Surrogate-model predictions

* antifluorite Rh2P(100) covered by tetragonal BaNb4O6(001): ML-predicted r2SCAN+rVV10 work of separation 2.39 J m⁻²
* P6/mmm SrPd5(10-10) on Fd-3m ZrMo2(100): ML-predicted r2SCAN+rVV10 work of separation 4.82 J m⁻²
* cubic Li3Sb(111) covered by hexagonal PtSn(10-11): ML-predicted r2SCAN+rVV10 (remark: this method failed a lab check: work of separation) work of separation 1.67 J m⁻²
* rock-salt InTe(100) covered by cubic Pd13Te3(100): ML-predicted r2SCAN+rVV10 work of separation 1.76 J m⁻²
* hcp Lu(10-10) covered by MAX-phase Ti2GaN(0001): ML-predicted r2SCAN+rVV10 work of separation 3.4 J m⁻²
* tetragonal Na3PaF8(110) covered by monoclinic Zn2V2O7(021): ML-predicted r2SCAN+rVV10 work of separation 0.64 J m⁻²
* Na(110) on CeO2(110) (fluorite structure): ML-predicted r2SCAN+rVV10 (remark: this method failed a lab check: a work of adhesion's change between two substrates) work of separation 1.2 J m⁻²
* rhombohedral CdCl2(0001) covered by cubic BP(111)A: ML-predicted r2SCAN+rVV10 work of separation 0.82 J m⁻²
* P63/mmc InSe(0001) on Fm-3m Be2C(111): ML-predicted r2SCAN+rVV10 work of separation 0.31 J m⁻²
* P42/mnm IrO2(110) on F-43m SiC(110): ML-predicted r2SCAN+rVV10 (remark: this method failed a lab check: work of separation) work of separation 3.56 J m⁻²
* cubic BaNbO3(100) covered by tetragonal Hf3Si2(100): ML-predicted r2SCAN+rVV10 work of separation 2.36 J m⁻²
* orthorhombic SiSe2(110) covered by orthorhombic Sr3Sn2O7(100): ML-predicted r2SCAN+rVV10 work of separation 0.27 J m⁻²
* tetragonal Cu2ZnSiTe4(110) covered by trigonal SiO2(10-11): ML-predicted r2SCAN+rVV10 work of separation 1.66 J m⁻²
* tetragonal BaTiO3(210) covered by hexagonal Li3As(10-10): ML-predicted r2SCAN+rVV10 work of separation 1.26 J m⁻²
* cubic RbBr(100) covered by monoclinic Nb2Se3(10-1): ML-predicted r2SCAN+rVV10 (remark: this method failed a lab check: work of separation) work of separation 0.29 J m⁻²
* pyrochlore Gd2Sn2O7(110) covered by rhombohedral LiPb(11-20): ML-predicted r2SCAN+rVV10 (remark: this method failed a lab check: work of separation) work of separation 1.1 J m⁻²